(010)-oriented Mn<sub>5</sub>TaC<sub>3</sub> surface in C2/m
functional: ML-r2SCAN meta-GGA
workfunction: 3.9 eV